These calculated values have been blurred a little, so none is exact.

For reference, the approximate r²SCAN (VASP, relaxed) segregation energy relative to the bulk for silicon contacted by amorphous Ti0.50Si0.50 (sample 11) with Al in place of Si at site 1 of plane 3 (4 neighboring Si atoms) is about -0.82 eV.
[approximate HSE06 + spin-orbit coupling] The segregation energy relative to the bulk for P_Si at the a-Ni0.50(Si,Ge)0.50/Si0.5Ge0.5 contact (sample 3, plane 1, site 3, neighbors: 3 Ni, 2 Ge, 1 Si) is -1.4 eV.
Entry for As for Ge in the film (site 3, with 1 Ti and 3 Ge as neighbours) at a contact of amorphous Ti0.50(Si,Ge)0.50 on Si0.5Ge0.5, sample 11: approximate r²SCAN (VASP, unrelaxed) segregation energy relative to the bulk = -0.85 eV.
Evaluating the segregation energy relative to the bulk for B_Si at the a-Ti0.33(Si,Ge)0.67/Si0.5Ge0.5 contact (sample 4, plane 5, site 1, neighbours: 1 Ge, 3 Si) with approximate r²SCAN (VASP, relaxed) gives about -0.02 eV.
In the approximate HSE06 + spin-orbit coupling description of As for Si in plane 4 (site 1, with 1 Ge and 3 Si as neighbours) at a contact of amorphous Ti0.50(Si,Ge)0.50 on Si0.5Ge0.5, sample 2, the segregation energy relative to the bulk is about -0.56 eV.
Within the approximate r²SCAN (VASP, relaxed, spin orbit: False) approximation, the segregation energy relative to the bulk for interstitial In in the amorphous film of an a-Ti0.50Si0.50/Si contact (site 1, 2 Ti and 9 Si neighbors, sample 4) takes the value about -0.71 eV.
In the case of germanium contacted by amorphous Ti0.50Ge0.50 (sample 1) with B in place of Ge at site 2 of plane 2 (4 neighboring Ge atoms), the segregation energy relative to the bulk from approximate r²SCAN (Ansatz, on VASP's structure) is about 0.14 eV.
The entry for silicon contacted by amorphous Ti0.33Si0.67 (sample 2) with P in place of Si at site 2 of plane 1 (4 neighboring Si atoms) records the approximate HSE06 + spin-orbit coupling segregation energy relative to the bulk as -1.09 eV.
Estimated segregation energy relative to the bulk for silicon contacted by amorphous Ni0.50Si0.50 (sample 4) with Al in place of Si at site 3 of plane 3 (4 neighboring Si atoms) (approximate HSE06 + spin-orbit coupling): about -0.3 eV.
We report the approximate r²SCAN (VASP, relaxed) segregation energy relative to the bulk for silicon contacted by amorphous Ti0.33Si0.67 (sample 3) with In in place of Si at site 4 of plane 2 (4 neighboring Si atoms) as -1.32 eV.
The approximate HSE06 (VASP, unrelaxed) result for the segregation energy relative to the bulk of S substituting for Ge in the amorphous layer at the Ti0.50(Si,Ge)0.50/Si0.5Ge0.5 interface (site 3, coordinated by 4 Ti and 3 Si, wide sample 3) is about -1.61 eV.
The approximate HSE06 + spin-orbit coupling prediction for the segregation energy relative to the bulk of sample 2 of the contact of amorphous Ti0.62(Si,Ge)0.38 on Si0.5Ge0.5 with Ge replaced by Al at plane 4, site 4 (2 Ge and 2 Si neighbours) is about -0.4 eV.
Next is silicon contacted by amorphous Co0.50Si0.50 (sample 2) with P in place of Si at site 3 of plane 4 (4 neighboring Si atoms), where approximate HSE06 (VASP, unrelaxed, k points: 4) puts the segregation energy relative to the bulk at about -0.72 eV.
